Machine-learning estimates, not calculations

According to ML-r2SCAN, I_int [+3] in BeO (wurtzite) has a migration barrier of 2.53 eV. According to estimated r2SCAN, vacancy-mediated S_O (V_O partner) [+2] in rutile GeO2 has a long-range migration barrier of 2.52 eV. According to ML-predicted r2SCAN, the interstitial Be atom with charge +2 in CaF2 (fluorite-type) has a long-range migration barrier of 0.93 eV. According to ML-r2SCAN, W interstitial in charge state +6 in Sc2O3 (bixbyite) has a diffusion barrier of 2.5 eV. According to ML-predicted hybrid DFT (HSE06), vanadium migration by the interstitial mechanism in SnO2 in P42/mnm (rutile, charge +2) has a migration barrier of 0.98 eV. At the ML-estimated r2SCAN level, the Si interstitial, q = +2 in zinc-blende ZnTe shows a migration energy of 0.7 eV. According to estimated r2SCAN, interstitial I with charge +1 in AlAs (zinc-blende) has an activation energy for migration of 1.32 eV. According to ML-predicted r2SCAN, Ta in interstitial configuration, q = +3 in AlN (wurtzite) has a migration energy of 1.75 eV. At the ML-predicted r2SCAN level, Al migration by the vacancy mechanism in ZrN in Fm-3m (rock-salt, on N's site, paired with a vacancy of N) shows a migration barrier of 4.24 eV. According to estimated HSE06, Cd interstitial in the 0 charge state in silicon has a migration energy of 0.94 eV. According to ML-predicted r2SCAN, interstitially diffusing Si [-2] in cuprite Cu2O has a rate-limiting migration barrier of 0.61 eV. According to ML-estimated r2SCAN, Ta migration by the interstitial mechanism in Al2O3 in R-3c (corundum, charge +3) has a rate-limiting migration barrier of 3.43 eV. According to ML-predicted r2SCAN, the Mg_Ti–V_Ti complex in C54 TiSi2 has an energy barrier for diffusion (excluding formation) of 3.77 eV. At the ML-predicted HSE06 level, interstitial I atoms in charge state +1 in rhombohedral LaAlO3 shows a migration barrier of 1.44 eV. At the estimated r2SCAN level, the interstitial Ge atom in the 0 charge state in BAs in F-43m (zinc-blende) shows a hopping barrier for long-range diffusion of 1.31 eV. At the estimated r2SCAN level, substitutional Ga on the Al sublattice diffusing with a Al vacancy in fcc Al shows a hopping barrier for long-range diffusion of 0.87 eV.